Surrogate-model predictions

Be(0001) on ZrO2(110) (polar orthorhombic hafnia structure) | ML-r2SCAN+rVV10 (remark: this method failed a lab check: a work of adhesion's change between two substrates) | work of separation: 1.58 J/m²
P-4m2 HgCdTe2(001) [zincblende (100)] on P63/mmc LiO(10-12) | ML-r2SCAN+rVV10 | work of separation: 0.52 J/m²
cubic ZrN(100)/orthorhombic Nb3B4(001) junction | ML-r2SCAN+rVV10 | work of separation: 5.35 J/m²
trigonal AgScSe2(10-10)/orthorhombic BaGeO3(001) junction | ML-r2SCAN+rVV10 | work of separation: 0.42 J/m²
cubic V(110)/cubic Li2O(111) junction | ML-r2SCAN+rVV10 (remark: this method failed a lab check: work of separation) | work of separation: 0.75 J/m²
cubic LaZn(110)/hexagonal LiO(11-20) junction | ML-r2SCAN+rVV10 (remark: this method failed a lab check: work of separation) | work of separation: 5.69 J/m²
P4/mmm CoPt(001) on P21/c LaTaO4(100) | ML-r2SCAN+rVV10 (remark: this method failed a lab check: work of separation) | work of separation: 1.24 J/m²
orthorhombic CaTi2O4(010)/tetragonal CuBSe2(110) junction | ML-r2SCAN+rVV10 (remark: this method failed a lab check: work of separation) | work of separation: 1.11 J/m²
Pnma Ca2Sn(001) on Pnma SnS(100) | ML-r2SCAN+rVV10 | work of separation: 0.84 J/m²
tetragonal W5Si3(110)/cubic Po(100) junction | ML-r2SCAN+rVV10 | work of separation: 2.02 J/m²
Zr-ended orthorhombic perovskite-type SrZrO3(010)/Ce(111) interface | ML-r2SCAN+rVV10 (remark: this method failed a lab check: a work of adhesion's change between two substrates) | work of separation: 1.67 J/m²
wurtzite-type BeO(11−20)/Cu(001) interface | ML-r2SCAN+rVV10 (remark: this method failed a lab check: a work of adhesion's change between two substrates) | work of separation: 0.69 J/m²
P-6m2 ZrTe(10-10) on Pm-3m YPd3(100) | ML-r2SCAN+rVV10 | work of separation: 1.76 J/m²
I4/mmm MoSi2(001) on P63/mmc SrAgP(0001) | ML-r2SCAN+rVV10 (remark: this method failed a lab check: work of separation) | work of separation: 1.56 J/m²
Rh(001) on Nb2C(01−11) (anti-CdI2 structure) | ML-r2SCAN+rVV10 (remark: this method has passed no lab check, and failed one on pairs that react) | work of separation: 4.9 J/m²
I-4 Zr3Te(101) on Pmmm KAuO2(010) | ML-r2SCAN+rVV10 (remark: this method failed a lab check: work of separation) | work of separation: 1.85 J/m²
cubic Rh(111)/monoclinic Sr2B2O5(101) junction | ML-r2SCAN+rVV10 (remark: this method failed a lab check: work of separation) | work of separation: 0.68 J/m²
tetragonal ZnGa2Se4(001)/tetragonal Cu2CdSnS4(001) junction | ML-r2SCAN+rVV10 | work of separation: 0.94 J/m²
Pt(001) on CaF2(111) (fluorite structure) | ML-r2SCAN+rVV10 (remark: this method failed a lab check: a work of adhesion's change between two substrates) | work of separation: 0.47 J/m²
rock salt-type LiCl(001)/Ir(001) interface | ML-r2SCAN+rVV10 (remark: this method failed a lab check: a work of adhesion's change between two substrates) | work of separation: 0.49 J/m²
Pnma GeSe(100) on Fm-3m SrTe(100) | ML-r2SCAN+rVV10 | work of separation: 0.45 J/m²
hexagonal Ta2GaC(0001)/tetragonal FePt(101) junction | ML-r2SCAN+rVV10 | work of separation: 5.09 J/m²
Fm-3m PbS(111) on Pmmm KAuO2(001) | ML-r2SCAN+rVV10 | work of separation: 0.27 J/m²
cubic Ra(110)/cubic YRh2(111) junction | ML-r2SCAN+rVV10 | work of separation: 1.68 J/m²